Estimates, from a fitted model

ML-estimated volume per atom [Å³]
Ni3Si5Zr2 is 13.99
MnH6Cl3O3 (#14) is 13.22
RbTiMnF7 is 14.69
H4Zr6S3I2 (P21/c) is 17.04
CuH3C2SeN4 is 12.02
GdSn2Pd is 22.7
CoZr0.2Ti0.8O3 is 10.36
CsSrGaN2 is 19.85
Eu3Cl2S4H4 is 19.87
HfSiBi16Se7 is 30.1
CsNa8Ga3As6 is 25.3
Lu2Ni16.9Co0.1 is 12.37
CuAgP3O9 is 12.14
Cd0.9352Sb0.0055Bi0.0627Se0.9966 is 28.0
Br2F5Pb2Pr is 19.28
GaSe4Cl4 is 29.6
Ca2DyHfFe3O10 is 11.67
Ca3YLu2B3O12 is 12.37
KNa2CuAsO5 (P21/c) is 14.32
Yb3MnO is 22.0
K4CoMoC8N8Cl3 is 19.56
RbAl3SiO7 is 13.32
SeP2H16N6I2 is 13.10
FeH9N3Cl3 is 11.21
FePH6C3BrO3 is 12.17
NH6SiFeC2Cl0.6F1.4 is 10.86
CrRu3O6 is 10.28
Rb3GdCl6 is 34.2
Zr3SnO8 is 11.54
DyMnB4 is 9.69
Ca3ScB3O9 (P63cm) is 11.44
Ba3BrNO3 is 22.8